compound; symmetry; theory; result
Y5Mg2Cu2Si3Pd3(11-24) slab; P63/mmc; ML-r2SCAN; E_vac − EF 3.51 eV
C18H14BrNO; P21; ML-HSE06; predicted VBM–CBM gap 3.67 eV